Estimates for ideal, clean interfaces

| Crystal | Method | Work of separation [J/m²] |
|---|---|---|
| In(001) (I4/mmm)/YNi2(110) (Fd-3m) | surrogate r2SCAN+rVV10 | 2.64 |
| Pmn21 WTe2(001) on Fm-3m NbN(100) | surrogate r2SCAN+rVV10 | 1.03 |